However they are worded, all statements below give machine-learned estimates of the named method's results, not calculations or measurements. Some random noise has been added.

ML-HSE06 puts the binding energy (positive if they attract) (between neutral defects) for vanadium on Ge's site next to interstitial O in zinc-blende SiGe (F-43m, an ordered alloy) at 2.0 eV.
With ML-HSE06, the binding energy (positive if they attract) (between neutral defects) for a substitutional Ni impurity at the Si site neighboring a substitutional Zr impurity at the Ge site in zinc-blende Si<sub>0.5</sub>Ge<sub>0.5</sub> (ordered alloy phase) is 1.6 eV.
ML-HSE06 puts the binding energy (positive if they attract) (between neutral defects) for the chlorine-tin pair (ClSi–SnSi) in diamond cubic silicon at 0.7 eV.
ML-HSE06 predicts the pair binding energy for neutral defects (positive if bound) for a defect pair of Zn incorporated on the Ge sublattice and Li incorporated on the Ge sublattice in zinc-blende SiGe (F-43m, chemically ordered alloy) to be 0.9 eV.
The table lists the ML-HSE06 binding energy of the added interstitial for diamond-cubic Ge (Fd-3m) containing an extra Zn atom between lattice sites attached to the Zn2V cluster (remark: all defects neutral) as 3.09 eV.
For the incremental binding energy (separate cluster and interstitial minus the combined complex, all neutral) of the dopant-decorated vacancy Mg4V in diamond-cubic germanium after capturing the Na interstitial, ML-HSE06 yields 1.39 eV.
Next is germanium-site scandium next to germanium-site carbon in zincblende Si0.5Ge0.5 (ordered alloy), where ML-HSE06 puts the E_bind (positive = bound) for neutral defects at about 0.5 eV.
Turning to the Cr_{Ge}-Re_{Si} associate in zincblende SiGe (an ordered alloy), the ML-HSE06 binding energy for neutral pair from neutral constituents (isolated defects minus complex) amounts to 2.02 eV.
Based on ML-HSE06, the Eb (neutral defects, > 0 is attractive) for a complex of yttrium at a substitutional site and nitrogen at a substitutional site (Y_Si–N_Si) in diamond cubic Si (Fd3̄m) is estimated at 3.21 eV.
The ML-HSE06 result for the vacancy-dopant cluster binding energy (amount by which the neutral cluster lies below all its isolated neutral parts) of a complex of one vacancy and three Be and one N on adjoining lattice sites in Si (silicon) is about 7.1 eV.
For the binding energy of the complex for neutral pair from neutral constituents (positive if bound) of a vacancy of Ge next to Hf on Ge's site in diamond-cubic Ge (Fd-3m), ML-HSE06 yields about 2.4 eV.
If you need the binding energy (positive if they attract) (between neutral defects) for the Li–Zn complex (Liᵢ–Znᵢ) in zinc-blende SiGe (atomically ordered alloy), ML-HSE06 gives 1.2 eV.
ML-HSE06 | the vacancy-dopant cluster InSn2V in Ge | total association energy (energy released when the vacancy and all dopants come together, all species neutral) | 2.20 eV
If you need the association energy (neutral defects, > 0 is attractive) for the La–Cr complex (La_{Ge}–Cr_{i}) in diamond-cubic germanium, ML-HSE06 gives 2.1 eV.
For the In–Zr complex (In(Ge)–Zrᵢ) in zinc-blende Si₀.₅Ge₀.₅ (ordered alloy phase), the association energy (neutral defects, energy cost of separating the pair) expected from ML-HSE06 is about 1.9 eV.
Property: E_b (positive means attraction) for neutral defects; system: the hafnium–iron complex (Hf_i–Fe_Si) in Si; ML-HSE06 value: about 1.9 eV.
